# Values estimated by a neural network for materials that may not exist (not simulated directly)

ML-r2SCAN run on KZn2H3(AlH4)2 (I-4, no. 82) finished: predicted lowest direct bandgap = 4.9 eV
ML-r2SCAN run on low-temperature Ru2Ge3 finished: predicted aV (lowest direct gap) = -0.6 eV